Machine-learning estimates for materials that may not exist:

Formula; Space group; System; Functional; Remark; Result
amorphous Y36Ge18Se21S25; -; -; ML-r2SCAN+D3; a learned potential made the glass; formation energy per atom -1.5 eV atom⁻¹
Ti5Si3(10-10)/CdF2(110), lattice match 2; -; -; ML-r2SCAN+rVV10 with HSE06 band edges; this method failed a lab check; barrier height Φ_Bn 0.0 eV
Ni7Al22O40; C2; -; ML-r2SCAN meta-GGA; -; E_f -2.9 eV atom⁻¹
ML InSe/NiTe2; -; -; ML-r2SCAN+rVV10 with HSE06 band edges; this method failed a lab check; barrier height Φ_Bn 0.5 eV
MgGeN2(010) with a RbBr(100) overlayer; -; -; ML-r2SCAN+rVV10 with HSE06 band edges; -; ΔE_v (film relative to the substrate) -1.2 eV
Hf3Rh5/3C-SiC(110) Schottky contact; -; -; ML-r2SCAN meta-GGA; -; interfacial energy 1.8 J/m2
crystalline CoN on amorphous Al2O3; -; -; ML-r2SCAN meta-GGA; a learned potential made the glass; work of adhesion W_ad for rigid separation 1.3 J/m2
tetragonal Ba2SnO4; I4/mmm; substitutional nitrogen impurity at the oxygen site (N_O); ML-HSE06 hybrid DFT; further charges may be stable; charge-state transition level (+1/0) referenced to the VBM 1.1 eV